SrPd3Rh4O12 (Im-3)
functional: ML-r2SCAN meta-GGA
R at λ = 450 nm: 36 %